# Surrogate-model predictions for materials that may not exist

ML-r2SCAN with HSE06 band edges predicts that a substitutional chlorine impurity at the oxygen site in TmSc3O6 in C2, monoclinic (remark: further charges may be stable; 4f levels left out) has a transition level above valence band (+1/0) of 4.9 eV.
ML-HSE gives a substitutional chromium impurity at the gallium site in MgGaAlTe3Se in P1, triclinic (remark: further charges may be stable) a transition level above valence band (+1/0) of 0.2 eV.